Estimated by a model fitted to DFT

Crystal, Theory, Remark, Result
cubic MnS(100) covered by orthorhombic Ta5B6(010), ML-predicted r2SCAN+rVV10, this method failed a lab check: work of separation, interface separation energy 1.7 J/m²
chalcopyrite-type CuPN2(110) covered by trigonal PtSe2(0001), ML-predicted r2SCAN+rVV10, this method failed a lab check: work of separation, interface separation energy 0.6 J/m²
Ti(0001) on PbWO4(101) (scheelite structure), ML-predicted r2SCAN+rVV10, this method failed a lab check: a work of adhesion's change between two substrates, work of interfacial separation per unit area 2.3 J/m²
fcc Cu(100) covered by cubic Cu3Au(110), ML-predicted r2SCAN+rVV10, -, interface separation energy 3.4 J/m²